ML-r²SCAN+rVV10 with HSE06 band edges predicts that Ir(111) on LaAlO3(10−14) (rhombohedral perovskite structure) has an electron barrier of 2.15 eV.
ML-r²SCAN+rVV10 with HSE06 band edges predicts that Pt(111) on BaF2(111) (fluorite structure) has an electron barrier of 4.64 eV.
ML-r²SCAN+rVV10 with HSE06 band edges predicts that Re(0001) on ZrSiO4(101) (zircon structure) has an electron barrier of 2.80 eV.
ML-r²SCAN+rVV10 with HSE06 band edges predicts that CuZn(110) in contact with BaO(001) has an electron barrier of 1.61 eV.
ML-r²SCAN+rVV10 with HSE06 band edges gives Bi(0001) in contact with Sr-terminated SrHfO3(101) an electron barrier of 3.53 eV.
ML-r²SCAN+rVV10 with HSE06 band edges gives CoAl(110) in contact with SrO(001) an electron barrier of 2.65 eV.
ML-r²SCAN+rVV10 with HSE06 band edges gives Re(0001) in contact with SrO-terminated SrTiO3(001) an electron barrier of 0.64 eV.
ML-r²SCAN+rVV10 with HSE06 band edges predicts that Cd(0001) on YF3(001) (β-YF3 structure) has an electron barrier of 4.01 eV.
ML-r²SCAN+rVV10 with HSE06 band edges gives Re(0001) in contact with BaF2(110) an electron barrier of 3.41 eV.
ML-r²SCAN+rVV10 with HSE06 band edges gives Ti(0001) in contact with anatase-type TiO2(001) an electron barrier of 0.00 eV.
ML-r²SCAN+rVV10 with HSE06 band edges gives Ca(111) in contact with Li2SiO3(100) an electron barrier of 1.37 eV.
ML-r²SCAN+rVV10 with HSE06 band edges predicts that Zn(0001) in contact with AlPO4(10−12) has an electron barrier of 2.43 eV.